Rough figures, taken from calculations and perturbed at random

Task: estimate the approximate hybrid DFT (HSE06) result for the lithium-carbon pair (Li_i–C_O) in monoclinic HfO2 (P21/c, monoclinic) (remark: at or just beyond a band edge in HSE06).
Answer: ε(-1/-3) − Ev 6.09 eV